ML-r²SCAN gives NbVTaMo2 (P21/m) a Re(ε) at 633 nm of -3.1.
ML-r²SCAN gives orthorhombic Y3NpSiPd8 (Fmm2, No. 42) a Re(ε) at 633 nm of 0.4.
ML-r²SCAN predicts that AgRh4Ga12 (Im-3) has a Re(ε) at 633 nm of 3.5.
ML-r²SCAN predicts that NbAu2W3 (C2/m) has a Re(ε) at 633 nm of 0.9.
ML-r²SCAN gives Y2Ir4GeSi3 (P4/mmm) a Re(ε) at 633 nm of -0.4.
ML-r²SCAN gives rhombohedral Pr2Rh3Ge (R-3m, No. 166) a Re(ε) at 633 nm of -0.9.
ML-r²SCAN gives tetragonal Ti2As2Ru (I4/mmm, No. 139) a Re(ε) at 633 nm of 2.3.
ML-r²SCAN predicts that tetragonal Y3AsP2 (I4/mmm, No. 139) has a Re(ε) at 633 nm of 8.3.
ML-r²SCAN predicts that monoclinic V3WPd (C2/m, No. 12) has a Re(ε) at 633 nm of -3.3.
ML-r²SCAN gives trigonal AgPdAu (P3m1, No. 156) a Re(ε) at 633 nm of -8.8.
ML-r²SCAN gives ZrTaW4 (P3m1) a Re(ε) at 633 nm of 4.8.
ML-r²SCAN gives trigonal Ba3Rh2Pd2As4 (P-3m1, No. 164) a Re(ε) at 633 nm of 1.2.
ML-r²SCAN predicts that tetragonal CaMnP2 (P4/nmm, No. 129) has a Re(ε) at 633 nm of 3.0.
ML-r²SCAN predicts that tetragonal Sc3WTi4 (I-4m2, No. 119) has a Re(ε) at 633 nm of -1.4.
ML-r²SCAN gives TiAg12Cu3 (P4/mmm) a Re(ε) at 633 nm of -17.8.
ML-r²SCAN predicts that tetragonal Y2Pd4MgAl3 (P-4m2, No. 115) has a Re(ε) at 633 nm of -10.0.